# Output of a DFT surrogate (not first-principles results)

R3̄c GaF₃(011̄2) with an I4/mmm Y₂BiO₂(001) overlayer
functional: ML-r2SCAN+rVV10 with HSE06 band edges
remark: this method failed a lab check
n-type Schottky barrier: 0.9 eV

R3̄c Ga₂O₃(011̄2) with an I4₁/amd Mo₂N(001) overlayer
functional: ML-r2SCAN+rVV10 with HSE06 band edges
remark: this method failed a lab check
n-type Schottky barrier: 0.8 eV

Fm3̄m MnSe(100) with a P4̄2₁c Pd₄Se(001) overlayer
functional: ML-r2SCAN+rVV10 with HSE06 band edges
remark: this method failed a lab check
n-type Schottky barrier: 1.4 eV

P6₃/mmc Na₃As(0001) with a C2/m Nb₆C₅(111̄) overlayer
functional: ML-r2SCAN+rVV10 with HSE06 band edges
remark: this method failed a lab check
n-type Schottky barrier: -0.4 eV

P6/mmm NbB2(10-11) on F-43m BeS(110)
functional: ML-r2SCAN+rVV10 with HSE06 band edges
remark: this method failed a lab check
n-type Schottky barrier: 1.5 eV

I4/mcm TlSe(211) with a P6/mmm TiB₂(101̄1) overlayer
functional: ML-r2SCAN+rVV10 with HSE06 band edges
remark: this method failed a lab check
n-type Schottky barrier: 0.2 eV

R3̄m GaGeTe(0001) with a P3₁21 IrGe₄(101̄1) overlayer
functional: ML-r2SCAN+rVV10 with HSE06 band edges
remark: this method failed a lab check
n-type Schottky barrier: 0.3 eV

Fm3̄m BaF₂(110) with an I4/mmm TiGa₃(112) overlayer
functional: ML-r2SCAN+rVV10 with HSE06 band edges
remark: this method failed a lab check
n-type Schottky barrier: 2.6 eV